CaGe(BO3)2 [R-3] by ML-r2SCAN -> electronic dipole polarizability 9.9 Å³ per formula unit
La4Sb2NbS [Cmmm] by ML-r2SCAN+rVV10 -> ratio of bulk modulus to shear modulus 1.97
SrIn12O19 [P63mc] by ML-r2SCAN -> CB1–CB2 separation 1.24 eV
GeNd2CoO5 [Immm] by ML-r2SCAN+U (remark: 4f levels left out) -> predicted Eg (direct) 2.01 eV
Ba2Ni2Ag [Immm] by ML-r2SCAN -> elastic modulus c13 26 GPa
Zr6ZnGa3Ir3C5 [Fd-3m] by ML-r2SCAN -> predicted fundamental gap including spin–orbit effects 0.00 eV
YMgAl2 [P4/nmm] by ML-r2SCAN -> ωp,min 3.39 eV
La5YN4 [C2/m] by ML-r2SCAN -> lowest bulk plasmon energy 11.1 eV